Machine-learning estimates, not calculations

We ran ML-estimated r²SCAN on Zr_i migration in tin dioxide (SnO2) in P42/mnm, tetragonal (rutile, doubly positive) and found that its migration barrier is 1.55 eV.
When nitrogen in an interstitial position next to a zinc interstitial in zinc oxide (ZnO) is calculated with ML-HSE06, the pair binding energy for (N_i-Zn_i)^+1 formed from N_i^-1 + Zn_i^+2 (isolated defects minus complex) is 2.08 eV.
We ran ML-estimated HSE06 on magnesium on the molybdenum site next to tantalum on the molybdenum site in molybdenite (molybdenum disulfide) in P63/mmc, hexagonal and found that its pair binding energy for (Mg_Mo-Ta_Mo)^-4 formed from Mg_Mo^-3 + Ta_Mo^-1 (isolated defects minus complex) is -1.3 eV.
We ran ML-estimated HSE06 on an oxygen divacancy in cubic ceria and found that its pair binding energy for neutral pair from neutral constituents (isolated defects minus complex) is 0.15 eV.
When potassium on the lanthanum site next to zirconium on the lanthanum site in A-type lanthanum oxide is calculated with ML-HSE06 (remark: shallow levels aren't counted), the ε(-1/-2) − Ev is 4.98 eV.
When B_i migration in zirconium nitride (ZrN) in Fm-3m, cubic (rock-salt) is calculated with estimated r²SCAN, the migration barrier is 1.61 eV.
When N migration by the interstitial mechanism in CdTe in F-43m (zinc-blende, charge +1) is calculated with surrogate r²SCAN, the migration barrier is 0.89 eV.
We ran surrogate HSE06 on interstitial Be next to interstitial O in MgO in Fm-3m and found that its pair binding energy for EF at the VBM (isolated defects minus complex) is -0.58 eV.
When arsenic on the oxygen site next to copper in an interstitial position in monoclinic hafnium oxide in P21/c, monoclinic is calculated with ML-predicted HSE06, the pair binding energy for EF at the CBM (isolated defects minus complex) is 0.72 eV.
We ran ML-predicted HSE06 on migration of the S_O–V_O pair in beryllium oxide (BeO) in P63mc, hexagonal (wurtzite, net charge 0) and found that its migration barrier is 5.22 eV.
When H_i migration in tungsten diselenide (WSe2) in P63/mmc, hexagonal (bulk 2H, singly negative) is calculated with ML-r²SCAN, the migration barrier is 0.97 eV.
We ran ML-estimated HSE06 on hafnium on the zinc site next to scandium on the zinc site in zinc-blende ZnS (remark: shallow levels aren't counted) and found that its ε(+3/+2) − Ev is 1.99 eV.
We ran surrogate HSE06 on magnesium on a lattice site next to tellurium on a lattice site in diamond (carbon) and found that its pair binding energy for EF at midgap (isolated defects minus complex) is 5.19 eV.
When niobium on the indium site next to chromium in an interstitial position in IGZO (InGaZnO4) in P2/m, monoclinic (ordered mixed crystal) is calculated with ML-predicted HSE06 (remark: shallow levels aren't counted), the ε(+5/+4) − Ev is 0.87 eV.
When nitrogen on the fluorine site next to a fluorine vacancy in fluorite calcium fluoride is calculated with ML-predicted HSE06, the pair binding energy for neutral pair from neutral constituents (isolated defects minus complex) is 5 eV.
When Ba on Zr's site next to N on O's site in monoclinic ZrO2 in P21/c is calculated with ML-estimated HSE06, the pair binding energy for (Ba_Zr-N_O)^+3 formed from Ba_Zr^0 + N_O^+3 (isolated defects minus complex) is 2.92 eV.
When beryllium on the silicon site next to fluorine in an interstitial position in low quartz (silica) is calculated with surrogate HSE06 (remark: shallow levels aren't counted), the ε(-2/-3) − Ev is 4.76 eV.
We ran surrogate HSE06 on potassium on the zinc site next to a zinc vacancy in zinc selenide (ZnSe) and found that its pair binding energy for EF at the VBM (isolated defects minus complex) is 1.56 eV.
When niobium on the aluminum site next to iron in an interstitial position in theta-alumina in C2/m, monoclinic is calculated with surrogate HSE06, the pair binding energy for EF at midgap (isolated defects minus complex) is -0.15 eV.
When migration of the Sn_Ge–V_Ge pair in germanium (Ge) (doubly negative) is calculated with surrogate r²SCAN, the migration barrier is 1.14 eV.
When Re_i migration in HZO (HfZrO4) in Pc, monoclinic (ordered ferroelectric, singly positive) is calculated with estimated HSE06, the migration barrier is 2.28 eV.
When migration of the Ca_Si–V_Si pair in silicon carbide (SiC) in P63mc, hexagonal (4H, net charge 0) is calculated with estimated r²SCAN, the migration barrier is 4.89 eV.
When chlorine on the arsenic site next to oxygen on the arsenic site in gallium arsenide (GaAs) is calculated with ML-estimated HSE06 (remark: shallow levels aren't counted), the ε(0/-1) − Ev is 1.31 eV.
When beryllium on the silicon site next to antisite silicon on the nitrogen sublattice in beta-silicon nitride in P63/m, hexagonal is calculated with surrogate HSE06, the pair binding energy for (Be_Si-Si_N)^-3 formed from Be_Si^-2 + Si_N^-1 (isolated defects minus complex) is -0.83 eV.
When Ru_i migration in boron nitride (BN) in F-43m, cubic (zinc-blende, doubly positive) is calculated with surrogate HSE06, the migration barrier is 3.19 eV.
We ran ML-predicted HSE06 on Cl on O's site next to a vacancy of Sc in cubic Sc2O3 in Ia-3 and found that its pair binding energy for (Cl_O-V_Sc)^0 formed from Cl_O^+1 + V_Sc^-1 (isolated defects minus complex) is 2.86 eV.
When boron on the germanium site next to lithium on the germanium site in rutile germanium dioxide is calculated with estimated HSE06, the pair binding energy for EF at the CBM (isolated defects minus complex) is -0.81 eV.
When migration of the C_W–V_W pair in tungsten (W) is calculated with ML-estimated r²SCAN, the migration barrier is 1.94 eV.
When F_i migration in iridium (Ir) is calculated with surrogate r²SCAN, the migration barrier is 1.16 eV.
We ran estimated HSE06 on tin on the gallium site next to copper in an interstitial position in monoclinic gallium oxide (remark: shallow levels aren't counted) and found that its ε(+3/+2) − Ev is 1.44 eV.
When cobalt in an interstitial position next to vanadium in an interstitial position in silicon (Si) is calculated with ML-HSE06, the pair binding energy for (Co_i-vanadium_i)^0 formed from Co_i^0 + vanadium_i^0 (isolated defects minus complex) is 0.93 eV.
We ran ML-HSE06 on Pt_i migration in boron arsenide (BAs) in F-43m, cubic (zinc-blende, singly positive) and found that its migration barrier is 1.24 eV.